Estimates from a network trained on simulations for real and hypothetical materials (not simulated directly):

Mg(10-11) on top of MnPS3(001)
functional: ML-r2SCAN+rVV10
remark: this method failed a lab check
work of separation: 0.58 J/m²

W2Ag2AuS in No. 4
functional: ML-r2SCAN+rVV10
formation energy: -0.05 eV/atom

ordered Ca0.25Sr0.75Te in No. 121, tellurium on the strontium site (Te_Sr)
functional: ML-r2SCAN with HSE06 band edges
remark: further charges may be stable
transition level above valence band (0/-1): 1.76 eV

CuZn(110) on NaF(110) (rock salt structure)
functional: ML-r2SCAN+rVV10
remark: this method failed a lab check
work of separation: 0.55 J/m²

Li in Pt at 900 K
functional: ML-r2SCAN
free energy of segregation to grain boundaries: 0.04 eV

Bi3Mn2SbSeS7 in No. 8, (110) facet
functional: ML-r2SCAN+rVV10
ionization potential: 5.18 eV

Li2MgNiO4 in No. 13
functional: ML-r2SCAN
bulk modulus: 133 GPa

TiRuB3 in No. 166
functional: ML-r2SCAN
formation energy: -0.68 eV/atom

Re3Te2S4 in R3m
functional: ML-r2SCAN+rVV10
mean linear thermal expansion at 300 K: 7.6 ppm/K

amorphous Tb0.8B0.2O1.5 on GaN
functional: ML-r2SCAN with hybrid band edges
remark: a learned potential made the glass; this method failed a lab check; 4f levels left out
electron barrier: 1.80 eV

CaLa4S5 in Immm
functional: ML-r2SCAN+rVV10
plasma frequency: 4.55 eV

elemental antimony in No. 166, Pd at infinite dilution
functional: ML-r2SCAN+rVV10
heat of solution from its element: 0.13 eV